Estimated by a model fitted to DFT

| compound | space group | case | theory | migration barrier [eV] |
|---|---|---|---|---|
| 3C-silicon carbide | F-43m, cubic | migration of the K<sub>Si</sub>–V<sub>Si</sub> pair, singly positive | ML-r2SCAN | 5.18 |
| zinc-blende ZnTe | F-43m, cubic | Mn<sub>i</sub> migration, net charge 0 | ML-estimated r2SCAN | 0.45 |
| hexagonal lanthanum oxide | P-3m1, trigonal | Ta<sub>i</sub> migration, net charge +4 | ML-estimated r2SCAN | 1.95 |
| BN | P63/mmc | Ru migration by the interstitial mechanism, hexagonal, charge +2 | estimated r2SCAN | 0.64 |